Estimated by a model fitted to DFT

Ni₃S₂(101̄1)/Ti₄O₅(101) interface; ML-estimated r2SCAN+rVV10; work of separation W_sep: 2.98 J/m^2
MoP(101̄0)/ScB₂(101̄1) interface; ML-estimated r2SCAN+rVV10; work of separation W_sep: 2.82 J/m^2
Pm-3m Ca3PN(110) on P42/mnm CoF2(100); ML-estimated r2SCAN+rVV10; work of separation W_sep: 1.08 J/m^2
NiTe₂(0001)/ScPt₃(111) interface; ML-estimated r2SCAN+rVV10; work of separation W_sep: 1.96 J/m^2
CoSi₂(110)/RhSi(110) interface; ML-estimated r2SCAN+rVV10; work of separation W_sep: 3.08 J/m^2
MoB₂(101̄1)/Hf₂Si(101) interface; ML-estimated r2SCAN+rVV10; work of separation W_sep: 4.06 J/m^2
LaMg₃(110)/RuP₂(010) interface; ML-estimated r2SCAN+rVV10 (remark: this method failed a lab check: work of separation); work of separation W_sep: 2.59 J/m^2
LaTaO₄(001)/LiBr(110) interface; ML-estimated r2SCAN+rVV10; work of separation W_sep: 0.87 J/m^2